# A fitted model's guesses for materials that may not exist

We ran ML-r2SCAN on tetragonal Ag20In5Sc6Y4Ge5 [P4/mmm] and found that its hyperbolic window width is 0.000 eV.
When orthorhombic Ga5BiSc4 [Immm] is calculated with ML-r2SCAN+rVV10, the hyperbolic window width is 0.000 eV.
When Hf4AuZnC2 [P-6m2] is calculated with ML-r2SCAN, the hyperbolic window width is 0.000 eV.
We ran ML-r2SCAN on Mg8Au2Ga [Immm] and found that its hyperbolic window width is 0.000 eV.
When monoclinic SeMg2Cu2 [C2/m] is calculated with ML-r2SCAN, the hyperbolic window width is 0.001 eV.
We ran ML-r2SCAN on CaRuAsMg [P4/nmm] and found that its hyperbolic window width is 0.085 eV.
When orthorhombic Y6B2TeSe3 [Fddd] is calculated with ML-r2SCAN, the hyperbolic window width is 0.000 eV.
We ran ML-r2SCAN on monoclinic Zr5Al [Cm] and found that its hyperbolic window width is 0.000 eV.
When monoclinic TiSbPd3Pt3 [P21] is calculated with ML-r2SCAN, the hyperbolic window width is 0.000 eV.
When Sc2NiPdGa4 [Amm2] is calculated with ML-r2SCAN, the hyperbolic window width is 0.000 eV.
We ran ML-r2SCAN on SrIr2AlSn [C2] and found that its hyperbolic window width is 0.000 eV.
When monoclinic Pd4Mn3 [P21/m] is calculated with ML-r2SCAN, the hyperbolic window width is 0.000 eV.
We ran ML-r2SCAN on monoclinic Mg3Sr3Si [C2/m] and found that its hyperbolic window width is 0.000 eV.
When Pd8GeSb2 [Immm] is calculated with ML-r2SCAN, the hyperbolic window width is 0.000 eV.
We ran ML-r2SCAN+rVV10 on tetragonal Al2Sc2Ca2P [I4/mmm] and found that its hyperbolic window width is 0.002 eV.
We ran ML-r2SCAN on triclinic AuRh4Ir3Fe2Mn12 [P1] and found that its hyperbolic window width is 0.000 eV.